Predictions of a model fitted to DFT for known or invented materials

We ran ML-r2SCAN+rVV10 on amorphous Hf55Ti23Lu13Sc9 oxide (remark: a learned potential made the glass) and found that its per-atom formation energy is -3.7 eV/atom.